Cs2Ra2BiC2O7F3 (No. 2) | ML-r2SCAN | integrated IR intensity (strongest peak) 2764 km/mol